Predictions of a model fitted to DFT for possibly hypothetical materials:

compound  functional  electron barrier [eV]
HfO2 (001) (tetragonal zirconia type) with a CuPd (110) overlayer  ML-r²SCAN+rVV10 with HSE06 band edges  2.07
Pd(111) on Sr-ended SrSnO3(010) (orthorhombic perovskite structure)  ML-r²SCAN+rVV10 with HSE06 band edges  1.10
La(001) on Al2O3(01−12) (corundum structure)  ML-r²SCAN+rVV10 with HSE06 band edges  3.02
CuZn(110) on Si3N4(0001) (α-silicon nitride structure)  ML-r²SCAN+rVV10 with HSE06 band edges  3.96
spinel-type ZnAl2O4 (001) with an Ag (111) overlayer  ML-r²SCAN+rVV10 with HSE06 band edges  2.54
Hf(0001) on MgAl2O4(001) (spinel structure)  ML-r²SCAN+rVV10 with HSE06 band edges  2.32
rock salt-type BaO (001) with a CuZn (110) overlayer  ML-r²SCAN+rVV10 with HSE06 band edges  1.61
fluorite-type CeO2 (110) with a Mo (110) overlayer  ML-r²SCAN+rVV10 with HSE06 band edges  0.57
W(110) on LiGaO2(010) (β-NaFeO2 structure)  ML-r²SCAN+rVV10 with HSE06 band edges  1.05
rock salt-type SrO (110) with a Ca (111) overlayer  ML-r²SCAN+rVV10 with HSE06 band edges  0.56
HfO2 (101) (tetragonal zirconia type) with a Zn (0001) overlayer  ML-r²SCAN+rVV10 with HSE06 band edges  1.95
TiN(001) on BP(110) (zinc blende structure)  ML-r²SCAN+rVV10 with HSE06 band edges  1.16
monoclinic tungsten trioxide-type WO3 (001) with a Tl (0001) overlayer  ML-r²SCAN+rVV10 with HSE06 band edges  0.28
B-type pentoxide-type Ta2O5 (100) with a Mo (110) overlayer  ML-r²SCAN+rVV10 with HSE06 band edges  1.03
Ca-terminated orthorhombic perovskite-type CaZrO3 (010) with an Au (001) overlayer  ML-r²SCAN+rVV10 with HSE06 band edges  2.83
zircon-type HfSiO4 (101) with a Cu (001) overlayer  ML-r²SCAN+rVV10 with HSE06 band edges  3.52
andalusite-type Al2SiO5 (101) with a Pt3Sn (111) overlayer  ML-r²SCAN+rVV10 with HSE06 band edges  3.42
X2 oxyorthosilicate-type Y2SiO5 (−111) with a Tl (0001) overlayer  ML-r²SCAN+rVV10 with HSE06 band edges  2.73
baryte-type BaSO4 (100) with a Ni (001) overlayer  ML-r²SCAN+rVV10 with HSE06 band edges  3.23
fluorite-type BaF2 (110) with a Li (110) overlayer  ML-r²SCAN+rVV10 with HSE06 band edges  1.56
Sc(0001) on ZnWO4(010) (wolframite structure)  ML-r²SCAN+rVV10 with HSE06 band edges  0.45
BaO-terminated cubic perovskite-type BaZrO3 (001) with a Pb (111) overlayer  ML-r²SCAN+rVV10 with HSE06 band edges  1.97
Ir(001) on SiC(110) (zinc blende structure)  ML-r²SCAN+rVV10 with HSE06 band edges  0.91
orthorhombic perovskite-type CaTiO3 (100) with a Cu (001) overlayer  ML-r²SCAN+rVV10 with HSE06 band edges  0.18